At the ML-r²SCAN level, Y3NCl3 [I4132] shows a ΔEf of -2.1 eV/atom.
According to ML-DD-RSH-CAM, Sr incorporated on the Na sublattice (Sr_Na) in Br4 Na1 Nd1 [P2/c, No. 13] (remark: further charges may be stable; 4f levels left out) has a (0/-1) defect level above the top of the valence band of 6.1 eV.